Rough figures, taken from calculations and perturbed at random

approximate HSE06 run on wurtzite aluminum nitride in #186, N interstitial next to Sc incorporated on the Al sublattice (Nᵢ–Sc_Al) finished: trap level E_t − E_v (-/3-) = 4.53 eV
approximate HSE06 run on HfO2 in Pca21, La on Hf's site next to Ta on Hf's site finished: trap level E_t − E_v (+/0) = 0.86 eV
approximate HSE06 run on baddeleyite (zirconium oxide), Sr incorporated on the Zr sublattice next to Ca incorporated on the Zr sublattice (Sr_Zr–Ca_Zr) (remark: the host may rearrange around Ca_Zr–Sr_Zr(0); the host may rearrange around Ca_Zr–Sr_Zr(-2)) finished: trap level E_t − E_v (0/2-) = 1.5 eV
approximate HSE06 run on 4H-silicon carbide, P incorporated on the C sublattice next to Cl incorporated on the C sublattice (P_C–Cl_C) finished: trap level E_t − E_v (0/-) = 3.12 eV
approximate HSE06 run on theta-aluminium oxide, oxygen–aluminum divacancy (V_O–V_Al) finished: trap level E_t − E_v (0/-) = 1.06 eV
approximate HSE06 run on monoclinic gallia, N incorporated on the O sublattice next to In incorporated on the Ga sublattice (N_O–In_Ga) (remark: In_Ga–N_O(+5) can rearrange into a lower defect; the host may rearrange around In_Ga–N_O(+5); In_Ga–N_O(+5) may not be converged; In_Ga–N_O(+4) can rearrange into a lower defect; In_Ga–N_O(+4) has rearranged away from the named sites; In_Ga–N_O(+4) may not be converged; the host may rearrange around In_Ga–N_O(+4)) finished: trap level E_t − E_v (5+/4+) = 0.38 eV